Properties predicted by machine learning for known or invented materials (not calculations)

We ran ML-r2SCAN meta-GGA on a-SnO$_{2}$–Ga$_{2}$O$_{3}$–Al$_{2}$O$_{3}$ (75.8 mol% SnO$_{2}$, 16.1 mol% Ga$_{2}$O$_{3}$, 8.1 mol% Al$_{2}$O$_{3}$) (remark: a learned potential made the glass) and found that its low-frequency dielectric constant is 13. When Ag(100) (Fm$\bar{3}$m)/RuSb$_{2}$(101) (Pnnm) is calculated with ML-r²SCAN+rVV10 (remark: this method failed a lab check), the W$_{sep}$ is 1.9 J/m². When C$_{20}$H$_{22}$Al$_{2}$N$_{2}$O$_{14}$ (space group P$\bar{1}$) is calculated with ML-r²SCAN+rVV10, the CBM effective mass is 8 mₑ. When an AgNbO$_{3}$/PbSn$_{0.5}$Ti$_{0.5}$O$_{3}$ heterostructure, (001) orientation, at the in-plane lattice constant of NaSbO$_{3}$ is calculated with an ML model of a dielectric-dependent hybrid + spin-orbit coupling (remark: this method failed a lab check), the barrier height for holes going from AgNbO$_{3}$ to PbSn$_{0.5}$Ti$_{0.5}$O$_{3}$ is 0.1 eV.